Estimates, from a fitted model

# ML-estimated formation energy [eV per atom]; ML-estimated thermal conductivity κ [W m⁻¹ K⁻¹]; ML-estimated Debye temperature Θ_D [K]
K4SeCdBiBr7: -1.4 0.349 150
NaPrWO5: -2.8 1.74 360
V2Te: -0.31 6.9 300
monoclinic SrSb2O4 (C2/m, #12): -2.0 1.96 240
W2Sr: 0.32 20.1 220
Zr0.83Cd0.17O2: -3.5 2.67 510
CdC2: 0.65 13.7 300
BaLiN: -0.57 2.05 240
Cu4In8La: -0.22 30.4 250
Mg0.8Sc0.2Au1.25Sb: -0.43 4.27 190
CsAgSe: -0.8 0.59 140
DyK2H5Cl4O7: -1.3 0.90 230
CdC2F4: -1.6 1.51 220
Ag5Cd8V15Al9: -0.07 7.0 360
Al4V2Cd: -0.19 9.9 500
tetragonal Hg2Dy3 (P4_2/mnm, #136): -0.48 9.3 170
Zn4OI6: -0.9 0.89 140
orthorhombic Na2TeOF4 (Cmcm, #63): -2.4 1.10 280
I4Zr: -1.0 0.75 110
In2Fe: 0.03 8.4 260
CaMo0.96Ru0.04O4: -2.6 3.77 400
AlMg3AsP2: -0.75 2.93 390
WCs2O4: -2.4 1.13 150
Ta4AuNaO12: -2.6 2.27 370
Fe3In: 0.05 13.5 290
Tm2CuSe2S2O14 (P-1): -2.0 2.28 350
Ni3SrBa3Cs3F17: -3.2 1.33 260
tetragonal TlNH2 (P4/nmm, #129): 0.06 2.83 170
Ca3TiCrO8: -3.0 1.85 480
Pt3Sb: -0.33 3.49 210
orthorhombic Zn0.95Cu0.05TeO3 (Pbca, #61): -1.4 1.63 290
AgBiF4: -2.0 0.60 230